Estimates for ideal, clean interfaces

estimated r²SCAN+rVV10 predicts that the bcc V(100)/trigonal MgBe<sub>2</sub>N<sub>2</sub>(0001) interface (remark: this method failed a lab check: work of separation) has a work of separation per unit area of 1.8 J/m2.

estimated r²SCAN+rVV10 predicts that Pnma PdSi(011) on Cmcm ScGe(111) has a work of separation per unit area of 2 J/m2.

estimated r²SCAN+rVV10 gives the interface between Pt<sub>3</sub>Sn(111) and TaN-ended TaN(10−11) (tungsten carbide type) (remark: this method has passed no lab check, and failed one on pairs that react) an interface separation energy of 2.8 J/m2.

estimated r²SCAN+rVV10 predicts that Al(111) on V2C(111) (ζ-Fe2N structure) (remark: this method has passed no lab check, and failed one on pairs that react) has an interface separation energy of 3.3 J/m2.

estimated r²SCAN+rVV10 gives the interface between Al<sub>3</sub>Sc(111) and CuAl2-structured Ta<sub>2</sub>B(101) (remark: this method has passed no lab check, and failed one on pairs that react) an interface separation energy of 3.7 J/m2.

estimated r²SCAN+rVV10 predicts that the proustite Ag<sub>3</sub>AsS<sub>3</sub>(11-20)/tetragonal Ba<sub>2</sub>HfS<sub>4</sub>(110) interface has a work of separation per unit area of 0.8 J/m2.

estimated r²SCAN+rVV10 gives the C15 PrMg<sub>2</sub>(111)/cubic ZrO<sub>2</sub>(111) interface (remark: this method failed a lab check: work of separation) a work of separation per unit area of 1.3 J/m2.

estimated r²SCAN+rVV10 predicts that the cubic TmAu(110)/hexagonal Pd<sub>2</sub>Si(10-10) interface has a work of separation per unit area of 3 J/m2.

estimated r²SCAN+rVV10 gives P-6m2 MoP(10-11) on P4/nmm Ta2Se(001) a work of separation per unit area of 1.1 J/m2.

estimated r²SCAN+rVV10 gives the fcc Ag(110)/orthorhombic YGe<sub>3</sub>(001) interface a work of separation per unit area of 1.6 J/m2.

estimated r²SCAN+rVV10 predicts that Cmcm Pd3S(001) on I4/mcm KInTe2(110) (remark: this method failed a lab check: work of separation) has a work of separation per unit area of 1.5 J/m2.

estimated r²SCAN+rVV10 predicts that I-42d CuInTe2(103) on F-43m BP(110) has a work of separation per unit area of 0.9 J/m2.